Machine-learning estimates, not calculations

[surrogate r2SCAN] 4H-SiC, Mo on interstitial sites with charge +4: migration barrier = 2.68 eV